ML estimates for materials that may not exist (not first-principles results).

ML-r2SCAN+rVV10 on a learned potential's paths gives migration of the P vacancy in Sr4SiP4 in P42/nmc, No. 137 (ion charge: -3, path: the easiest) a migration barrier of 1.33 eV.
ML-r2SCAN on a learned potential's paths gives O migration by the vacancy mechanism in Sc2NaO in Cmcm (path: the easiest) a migration barrier of 1.98 eV.
ML-r2SCAN on a learned potential's paths predicts that migration of the N vacancy in TiV4N6 in P-62m, No. 189 (path: the easiest) has a migration barrier of 2.68 eV.
ML-r2SCAN on a learned potential's paths gives migration of the Al vacancy in In3AlP4 in P-43m, No. 215 (ion charge: 3, path: the easiest) a migration barrier of 2.38 eV.
ML-r2SCAN on a learned potential's paths predicts that migration of the S vacancy in Ti4InC2S in P-6m2, No. 187 (path: the easiest) has a migration barrier of 3.67 eV.
ML-HSE06 on a learned potential's paths gives migration of the O vacancy in AlVO3 in R3c, No. 161 (ion charge: -2, path: the easiest) a migration barrier of 0.92 eV.
ML-r2SCAN+U on a learned potential's paths predicts that O_i diffusion in VRuO2 in R-3m, No. 166 (path: the easiest) has a migration barrier of 1.07 eV.
ML-r2SCAN+rVV10 on a learned potential's paths predicts that Cd_i diffusion in BaCdTe2 in P-4m2, No. 115 (ion charge: 2, path: the easiest) has a migration barrier of 0.39 eV.
ML-r2SCAN on a learned potential's paths gives migration of the S vacancy in SrY4HfNiC4S5 in P4mm, No. 99 (path: the easiest) a migration barrier of 1.97 eV.
ML-HSE06 on a learned potential's paths predicts that migration of the Mg vacancy in MgRh2S4 in Pca21, No. 29 (ion charge: 2, path: the easiest) has a migration barrier of 0.84 eV.
ML-r2SCAN on a learned potential's paths gives migration of the Ba vacancy in BaBeO2 in I-42d, No. 122 (ion charge: 1, path: the easiest) a migration barrier of 1.46 eV.
ML-r2SCAN on a learned potential's paths predicts that migration of the Sc vacancy in Sc2Si2O7 in C2/m, No. 12 (ion charge: 3, path: the easiest) has a migration barrier of 1.76 eV.
ML-r2SCAN+rVV10 on a learned potential's paths gives Tl_i diffusion in Tl2Te2Se3 in C2/m, No. 12 (path: the easiest) a migration barrier of 0.26 eV.
ML-r2SCAN on a learned potential's paths gives migration of the Pd vacancy in MnPd14Ga in P4/mmm, No. 123 (path: the easiest) a migration barrier of 0.96 eV.
ML-r2SCAN+rVV10 on a learned potential's paths predicts that migration of the Ge vacancy in GeBi2Te4 in R-3m, No. 166 (ion charge: 2, path: the easiest) has a migration barrier of 1.62 eV.
ML-HSE06 on a learned potential's paths gives migration of the O vacancy in ScNbO4 in I41/a, No. 88 (ion charge: -2, path: the easiest) a migration barrier of 0.56 eV.